Learned estimates of DFT results for materials that may not exist

We ran ML-r²SCAN on monoclinic ErHo3S6 (P21/m) (evaluated at temperature T = 300 K) and found that its C_V is 1.72 MJ/(m³ K).
We ran ML-r²SCAN on the (011) surface of Pd2SnAs (P21/c) and found that its azimuthally averaged tensile surface stress is 0.79 N/m.
When tetragonal CaCo2Ge2 (I4/mmm) is calculated with ML-r²SCAN, the maximum phonon wavenumber is 292 1/cm.
When monoclinic EuCuF5 (C2/c) is calculated with ML-r²SCAN+U shifted to the HSE06 gap, the predicted onset energy in excess of the band gap E_g is 0.052 eV.
We ran ML-r²SCAN+SOC on monoclinic Ti2Bi2P4CO19 (Cm) and found that its spin-orbit-induced spin splitting in the conduction band is 11.2 meV.
When orthorhombic CuCdF4 (Cmmm) is calculated with ML-r²SCAN, the hydrostatic pressure coefficient of the energy gap is -17 meV/GPa.
When Ta5Mn3Fe2N10 (Cmcm) is calculated with ML-r²SCAN, the N(E_F) with SOC is 0.236 per eV per atom.
When monoclinic ordered Cs0.5K0.5TlRe2O8 (P21) (evaluated at temperature T = 300 K) is calculated with ML-r²SCAN, the frequency ω at which the normalized cumulative κ_L reaches 50% is 21.8 1/cm.
When orthorhombic ordered TlCl0.25Br0.75 (Cmmm) is calculated with ML-r²SCAN+rVV10, the predicted electronic band gap E_g with SOC included is 1.88 eV.
We ran ML-r²SCAN on Ca6Si3GeSb2Rh6 (P3m1) and found that its real part ε_1 of the complex permittivity for 633 nm light is 1.8.
We ran ML-r²SCAN+rVV10 shifted to the HSE06 gap on orthorhombic Zn3TeS2 (Fdd2) and found that its ν_d is 12.0.
We ran ML-r²SCAN on cubic Na3OCl (Pm-3m) and found that its r²SCAN bandgap excluding SOC is 2.58 eV.